Surrogate-model predictions

At the surrogate HSE06 level, a nearest-neighbor pair of an As_i interstitial and chlorine at an arsenic site in zinc-blende BAs shows a binding energy associated with Cl_As(+1) + As_i(0) → Cl_As–As_i(+1) of 2.06 eV.

At the ML-predicted HSE06 level, a Cl_P substitution paired with a Lu_In substitution in zinc-blende InP (F-43m) shows a binding energy (positive if they attract) (Fermi level at mid-gap) of 0.21 eV.

At the ML-predicted HSE06 level, O on the C site next to a Pd atom occupying a C site in diamond shows a pair binding energy for a Fermi level at the valence band's top of 2.58 eV.

According to ML-estimated HSE06, a single W atom replacing Ga with the N-on-As substitution as its nearest neighbour in zinc-blende GaAs (F-43m) has a binding energy with the Fermi level at mid-gap of 0.48 eV.

At the ML-HSE06 level, the Al_N-N_i pair in wurtzite AlN shows a binding energy (positive if they attract) (Al_N(+2) + N_i(-1) → Al_N–N_i(+1)) of 5.11 eV.

At the surrogate HSE06 level, the nearest-neighbour pair of C at a site normally held by O and Fe substituting for Hf in monoclinic HfO2 (P21/c) shows a binding energy associated with C_O(+1) + Fe_Hf(-1) → C_O–Fe_Hf(0) of 2.11 eV.

According to surrogate DFT-HSE06, a complex of a vanadium interstitial defect and a Co interstitial defect in tetragonal TiSrO<sub>3</sub> has a binding energy of the complex for Co<sub>i</sub><sup>2+</sup> + vanadium<sub>i</sub><sup>2+</sup> -> (Co<sub>i</sub>-vanadium<sub>i</sub>)<sup>4+</sup> (positive = bound) of 0.02 eV.

According to ML-predicted HSE06, the Li interstitial and O at an interstitial site side by side in zinc-blende GaSb has a reaction energy gain for Li_i(+1) + O_i(0) → Li_i–O_i(+1) of 0.27 eV.